Estimates, from a fitted model

# ML-estimated enthalpy of formation ΔH_f [eV atom⁻¹]; ML-estimated melting point [kelvin]
YbRu2 (space group P63/mmc): -0.25 1787
Cu2O3Se: -0.76 898
Ta2Al: -0.24 2264
CsY2TmW2S9: -1.61 1669
MnTc4: -0.02 1927
CsK2Ce2AuF12: -3.34 925
NiH2Br2O: -0.86 667
La2Cl5: -2.64 1110
CsGaS2O6: -1.77 924
Li1.3In0.7: -0.26 885
Au2Y: -0.81 1808
rhombohedral CeBrN (space group #160): -2.06 1559
monoclinic RbH2NO3 (space group #14): -0.88 487
ScO0.4Pd0.6: -1.78 1812
Mg4TiAlFe4: -0.12 1222
TlCrF4: -2.63 1016
cubic Dy2Ge2Se7 (space group #227): -1.12 1245
HfCoOF5: -3.12 1206
FeP4Se8: -0.20 803
Si4Mn17: -0.20 1482
Yb2Pb2O7: -2.29 1878
Sr2GeS4: -1.64 1500
RbMg2: 0.01 656
Pb2PdI6: -0.47 661